ML estimates for materials that may not exist (not calculations):

Ag2 Mg9 Mn1 (I41/amd, no. 141) by ML-HSE => estimated band gap 0.0 eV
TiIr3 (100) deposited on SrMnO3 (100) by ML-r2SCAN+rVV10 (remark: this method failed a lab check) => work of separation 4.7 J/m²
InAsP (P content 25%)/In0.5Al0.5As0.875Sb0.125 interface, pseudomorphic on GaSb(001) by ML-HSE06 + spin-orbit coupling (remark: this method failed a lab check) => hole barrier from the first layer into the second -0.1 eV
Ho2Ti2O7 (holmium dititanate) (Fd-3m, no. 227), (111) facet by ML-r²SCAN => surface energy 1.2 J/m2
Rh (001) on Ni2B (112) by ML-r2SCAN+rVV10 (remark: this method failed a lab check) => work of separation 4.7 J/m²
Au1 Bi2 Cu1 Se6 Sr2 (Cm, no. 8) by ML-r2SCAN+rVV10 => estimated band gap 0.7 eV
Si0.52Mg0.35Ta0.13O0.91N0.54 glass by ML-r²SCAN (remark: a learned potential made the glass) => estimated gap with tail states 2.9 eV
Co7 Pd4 Pt21 Si8 (Pnma, no. 62) by ML-r²SCAN => bulk modulus 221 GPa
NbSi (Pnnm), (110) surface by ML-r²SCAN => surface energy 1.7 J/m2
Co3 Pd1 Se8 (C2/m, no. 12) by ML-r2SCAN+rVV10 => plasma frequency 3.9 eV
Li1 Mo3 S21 Th2 Ti9 (R-3, no. 148) by ML-r²SCAN => estimated band gap 0.1 eV
Zr (0001) on Ta-terminated tungsten carbide-type TaN (10−11) by ML-r2SCAN+rVV10 (remark: this method failed a lab check) => work of separation 4.0 J/m²
Bi1 Rh1 Sr1 (P21/c, no. 14) by ML-r2SCAN+rVV10 => formation energy -0.6 eV/atom
MgGa2/Si (001) by ML-r2SCAN with HSE06 band edges (remark: this method failed a lab check) => electron barrier 0.4 eV
bcc W (110) deposited on W2C (010) by ML-r2SCAN+rVV10 (remark: this method failed a lab check) => work of separation 5.8 J/m²
O3 Sr1 Y1 (I4/mcm, no. 140) by ML-r2SCAN+U (remark: without LO-TO splitting) => highest zone-center phonon 715 cm-1